Machine-learning estimates, not calculations

The nearest-neighbour pair of Li at a site normally held by Hf and the La_Hf substitutional defect in monoclinic HfO2 in P21/c was studied in ML-predicted HSE06 (remark: shallow levels aren't counted), where its energy of the -1/-2 transition above the valence band top equals 1.42 eV.

La on Zr's site next to interstitial vanadium (V, which isn't a vacancy) in monoclinic ZrO2 in P21/c was studied in ML-predicted HSE06 (remark: shallow levels aren't counted), where its charge-state transition level (2+/1+) referenced to the VBM equals 2.46 eV.

A complex of a F interstitial and an extra, interstitial Ga atom in wurtzite GaN in P63mc was studied in estimated HSE06 (remark: shallow levels aren't counted), where its transition level for +2/0 relative to the VBM equals 2.57 eV.

The N_O-Cr_i complex in HfZrO4 in Pc (an ordered alloy) was studied in ML-predicted HSE06 (remark: shallow levels aren't counted), where its (+5/+3) level measured from the valence band maximum equals 1.22 eV.

Ga on Zn's site next to Ge on Zn's site in sphalerite ZnSe was studied in estimated HSE06 (remark: shallow levels aren't counted), where its +3/+1 level relative to the VBM equals 1.05 eV.

Within estimated HSE06, a nearest-neighbor pair of a Cr_i interstitial and Hf replacing a Ga atom in beta-Ga2O3 in C2/m (remark: shallow levels aren't counted) is found to have a transition level above valence band (+4/+3) of 1 eV.

A nearest-neighbor pair of Sn on the In site and I in place of one O atom in cubic In2O3 was studied in surrogate HSE06 (remark: shallow levels aren't counted), where its +4/+2 thermodynamic level (from VBM) equals 0.18 eV.

Within ML-predicted HSE06, an extra, interstitial O atom beside substitutional Mg on the C sublattice in diamond (remark: shallow levels aren't counted) is found to have a transition level above valence band (-1/-2) of 4.21 eV.

Within estimated HSE06, the F interstitial and the Mo_Ti substitutional defect side by side in anatase TiO2 (remark: shallow levels aren't counted) is found to have a transition level above valence band (+1/0) of 2.98 eV.

C on O's site next to Hf on Ge's site in rutile GeO2 in P42/mnm was studied in surrogate HSE06 (remark: shallow levels aren't counted), where its transition level for +4/+2 relative to the VBM equals 1.46 eV.

Within ML-HSE06, Mg substituting for Ga paired with W in place of one Ga atom in zinc-blende GaAs (remark: shallow levels aren't counted) is found to have a +2/+1 level, VBM-referenced of 0.42 eV.

Within ML-HSE06, W on Al's site next to interstitial N in θ-Al2O3 (remark: shallow levels aren't counted) is found to have a ε(+4/+2) referenced to the valence band edge of 0.33 eV.